Ni (111) on top of CaF2 (110) (fluorite structure) by ML-r2SCAN+rVV10 with HSE06 band edges -> electron barrier 4.37 eV
C10H8Br4CdN2 in P21/c, (10-1) surface plane, from the bulk band edges by ML-r2SCAN+rVV10 -> ionization potential 6.31 eV
CuZn(110) on Sn-ended Zr2SnC(0001) (211 MAX structure) by ML-r2SCAN+rVV10 (remark: this method failed a lab check) -> work of separation 2.20 J/m²
Nb-Ru compound Nb2Ru in I4/mmm, (211) surface plane by ML-r²SCAN -> surface energy 2.57 J/m2
iron iridium indium silicide Fe4Ir2InSi in P4mm, (103) surface plane by ML-r²SCAN -> work function 4.62 eV
YMgZr2AlC3 in Pm by ML-r²SCAN -> predicted band gap 0.00 eV
calcium tin sulfide Ca2SnS4 in Ama2, calcium-on-tin antisite (Ca(Sn)), at the defect's most favorable μ limit by ML-r2SCAN+rVV10 with HSE06 band edges (remark: further charges may be stable) -> formation energy with Fermi level in mid gap 2.46 eV
amorphous Ta64Mo29Ni7 oxide by ML-r2SCAN+rVV10 (remark: a learned potential made the glass) -> formation energy -2.77 eV/atom
aluminum bromide AlBr3 in P63/m, (10-11) surface plane by ML-r2SCAN+rVV10 -> surface energy 0.13 J/m2
magnesium titanium vanadium nitride MgTiVN3 in P63mc by ML-r²SCAN -> resistivity at 300 K 95 μΩ cm
zinc indium aluminum sulfide ZnInAlS4 in I-4, (103) surface plane by an ML model of the study of adsorption in HSE06 (starting from r2SCAN+rVV10's structures) -> adsorption energy of H by HSE06 0.32 eV
P42/mnm RuO2(110) on Pmc21 AlGaN2(010) [wurtzite (10-10)] by ML-r2SCAN+rVV10 (remark: this method failed a lab check) -> work of separation 1.56 J/m²
hafnium aluminum carbide Hf3AlC2 in P63/mmc by ML-r²SCAN -> resistivity at 300 K 19.8 μΩ cm
junction between Ba0.5Pb0.5ZrO3 and Ba0.5Sr0.5Hf0.75Sn0.25O3 (substrate: KTaO3(001)) by an ML model of a dielectric-dependent hybrid + SOC (remark: this method failed a lab check) -> electron barrier from the first layer into the second 1.45 eV
Cu-Ga compound CuGa in P-6m2, Cu–Ga antisite pair, charge: 0 by ML-r²SCAN -> energy to exchange two nearby atoms 0.60 eV
Ba4H6W3I7Cl2 in R3 by ML-HSE -> predicted band gap 3.12 eV
Pnma GdAlO3(110) on P63/mmc BaNiO3(11-20) by ML-r2SCAN+rVV10 with HSE06 band edges (remark: 4f levels left out) -> valence offset (film less substrate) 0.31 eV
Sc3Cd2ClO2F8 in Cmcm by ML-r²SCAN -> electron effective mass 0.68 m_e
Ni in Fm-3m, dilute Ba solute by ML-r²SCAN -> heat of solution from its element 5.00 eV
Ca9TiS11 in Pmn21 by ML-r2SCAN and r2SCAN+rVV10 -> static dielectric constant 12.3
Sr-Mg compound Sr3Mg2 in R-3c by ML-r²SCAN -> formation energy 0.01 eV/atom
amorphous 69HfO2-25TiO2-6ZnO (mol%) by ML-r²SCAN (remark: a learned potential made the glass) -> static dielectric constant 21.2
La-In-Ni-Sn compound La2InNi3Sn4 in P-4m2 by ML-r²SCAN -> plasma frequency 3.83 eV
Nb-Mg-Al compound NbMg4Al3 in Pmmm by ML-r²SCAN -> bulk modulus 71 GPa
amorphous Te24Ag11Se65 by ML-r2SCAN+rVV10 (remark: a learned potential made the glass) -> formation energy 0.07 eV/atom
Cu-Ni compound Cu3Ni in P4/mmm, (110) surface plane by ML-r²SCAN -> work function 4.59 eV
amorphous As23Te67S10 by ML-HSE (remark: a learned potential made the glass) -> predicted gap without tail states 1.31 eV
C16H19NO2S in P-1, (010) surface plane, from the bulk band edges by ML-r2SCAN+rVV10 -> ionization potential 5.22 eV
NbO (110) [Pm-3m]/Ba2ZnN2 (110) [I4/mmm] stack by ML-r2SCAN+rVV10 with HSE06 band edges (remark: this method failed a lab check) -> electron barrier -0.21 eV
CoGaO2(OH)2 in Cmc21 by ML-r2SCAN+rVV10 -> shear modulus 62 GPa
Au (001) on top of La2SiO5 (100) (X1 oxyorthosilicate structure) by ML-r2SCAN+rVV10 with HSE06 band edges -> electron barrier 3.62 eV
hafnium titanium tantalum nitride HfTi2TaN4 in P4/mmm by ML-HSE -> predicted band gap 0.00 eV